orthorhombic Rb2CdGe (Cmcm, #63), (001) surface; ML-RPBE; ΔE_C (RPBE) 4.06 eV
Al(111)/ZnGa2O4(001) (spinel structure); ML-r2SCAN+rVV10 (remark: this method failed a lab check); reversible work per unit area to separate the interface into two free surfaces 1.43 J m-2
rhombohedral LaSn7As12 (R-3, #148), (10-11) surface; ML-r2SCAN+rVV10; γ_surf 0.57 J m-2
rhombohedral Cr4GeAs3 (R3, #146); ML-DFT (r2SCAN); enthalpy of formation -0.17 eV per atom
Bi(0001)/OsO2(110) (rutile structure); ML-r2SCAN+rVV10 (remark: this method failed a lab check); reversible work per unit area to separate the interface into two free surfaces 1.20 J m-2
orthorhombic ordered In2.5Ga0.5Bi (Pbam, #55), (100) surface; ML-RPBE; ΔE_H (RPBE) 0.56 eV
Ta3Tl on amorphous ZrO2; ML-DFT (r2SCAN) (remark: a learned potential made the glass); unrelaxed work of separation 1.52 J m-2
Fm-3m ZrN(100) on Fm-3m ScB12(110); ML-r2SCAN+rVV10 (remark: this method failed a lab check); work per unit area to separate the interface into two free surfaces 2.83 J m-2